Surrogate-model predictions

* 4H-SiC, Ta substitutional on C next to a vanadium substitutional on Si: estimated HSE E_bind for p-type limit, EF = Ev (positive = bound) 0.44 eV
* hafnium oxide (HfO2) (space group Pca21), Cu interstitial next to a F interstitial: ML-predicted HSE E_bind for Cu(i)• + F(i)′ ⇌ (Cu(i)–F(i))× (positive = bound) 0.48 eV